Estimates, from a fitted model

Columns: ML-estimated linear thermal expansion coefficient [10⁻⁶/K]; ML-estimated highest phonon frequency ω_max [cm^-1]; ML-estimated Young's modulus E [gigapascals]; ML-estimated bulk modulus B [gigapascals]; ML-estimated average atomic volume [Å³/atom]
BaRb0.25Li0.75F2.8O0.1 28.1 452 80 61 14.59
H2NiO4S (No. 62) 16.9 2545 75 53 9.81
Br2C6N4O5 (No. 19) 27.4 2571 12 8.3 16.17
PbZr0.97Ti0.03O3 5.4 748 140 114 14.33
AlAsS4 (No. 112) 13.4 484 27 18.0 24.3
GaKMo2O8 (No. 2) 19.9 971 50 31.2 15.94
AgBNa2O3 21.2 1288 51 57 12.85
Ni0.04Co0.96Cr2O4 7.4 686 200 206 10.33
Cu0.63V0.37 13.0 283 150 146 12.54
Lu2Cu4O 14.6 387 130 119 14.77
AgBr0.4Cl0.6 32.3 127 22 42.3 22.4
Al2B6CoO16Pd3 6.1 1237 240 184 9.20
Ni6Si6Ti (No. 191) 10.9 471 260 183 12.03
Ca9Er2Ge2Mo3O25 9.5 882 120 100 13.39
Ta0.4Ti0.6FeH1.94 11.1 1262 200 174 8.06
FeKO13SiTm6 7.8 878 160 145 13.23